# Predictions of a model fitted to DFT for known or invented materials (not calculations)

amorphous Al₀.₅Si₀.₅O₀.₇N₀.₇ in contact with 3C-SiC; ML-r2SCAN with hybrid band edges (remark: a learned potential made the glass; this method failed a lab check); electron barrier 2.63 eV